{"compound": "orthorhombic Ni9V10Sc3Sb2", "space_group": "Imm2, #44", "method": "ML-r2SCAN meta-GGA", "plasma frequency [eV]": 1.37}
{"compound": "glassy Si-Al-Y-O (cation ratio Si:Al:Y = 51:41:8)", "method": "an ML model of a learned potential", "volumetric mass density [g/cm^3]": 2.66}
{"compound": "glassy Si-Y-O (cation ratio Si:Y = 56:44)", "method": "ML-r2SCAN with HSE06's shift", "remark": "a learned potential made the glass; this method failed a lab check", "predicted optical gap E_opt from Tauc extrapolation [eV]": 6.38}
{"compound": "Cs2CaCdP2", "space_group": "P-4m2", "system": "(110) surface, from the bulk band edges", "method": "ML-HSE06 hybrid DFT", "E_vac − E_VBM [eV]": 2.76}
{"compound": "triclinic SnAl2Se", "space_group": "P1, #1", "system": "temperature: 300 K", "method": "ML-r2SCAN+rVV10", "isotope-pure lattice thermal conductivity (LTC) [W/m-K]": 9.2}
{"compound": "trigonal Bi2LaLi2Na", "space_group": "P-3m1, #164", "system": "H_i center", "method": "an ML model of the study of a defect (r2SCAN+rVV10, against HSE06's band edges)", "remark": "further charges may be stable", "defect formation energy at mid-gap under the most favorable growth conditions [eV]": 0.96}
{"compound": "tetragonal hafnium germanate", "space_group": "I41/amd, #141", "system": "N_Ge center", "method": "ML-PBE0", "remark": "further charges may be stable", "(0/-) CTL above the VBM [eV]": 3.67}
{"compound": "tetragonal Ni4ZnAs2", "space_group": "P42/mnm, #136", "method": "ML-DFT (PBEsol)", "shear modulus [GPa]": 46.5}
{"compound": "orthorhombic barium selenate", "space_group": "Pnma, #62", "method": "ML-r2SCAN meta-GGA", "high-frequency dielectric constant ε∞ (r2SCAN)": 2.89}
{"compound": "CaZr0.75Hf0.25O3/LaAlO3 heterostructure on Na0.5Ag0.5Ta0.5Nb0.5O3(001)", "method": "an ML model of a dielectric-dependent hybrid with spin–orbit coupling", "remark": "this method failed a lab check", "valence band offset of CaZr0.75Hf0.25O3 with respect to LaAlO3 [eV]": -0.42}
{"compound": "triclinic Al7Gd8GeO24", "space_group": "P-1, #2", "method": "ML-r2SCAN meta-GGA", "bulk modulus [GPa]": 202}
{"compound": "double perovskite NbInSr2O6", "space_group": "P21/c, #14", "system": "Ti_O center", "method": "ML-r2SCAN with HSE06 band edges", "remark": "further charges may be stable", "(0/-) CTL above the VBM [eV]": 3.92}
{"compound": "MgGa2O4(001)/Co(0001) interface", "method": "ML-r2SCAN+rVV10 with HSE06 band edges", "n-SBH [eV]": 1.63}
{"compound": "glassy Si29.8Sc7O49.3N13.9", "method": "ML-r2SCAN meta-GGA", "remark": "a learned potential made the glass", "formation energy per atom (ΔEf) [eV/atom]": -2.57}
{"compound": "rhombohedral ScBa3K3O8", "space_group": "R-3m, #166", "method": "ML-r2SCAN meta-GGA", "effective mass of electrons [m_e]": 1.36}
{"compound": "amorphous Si80Al20 oxynitride with 85% N", "method": "ML-r2SCAN+rVV10", "remark": "a learned potential made the glass", "Young's modulus E [GPa]": 233}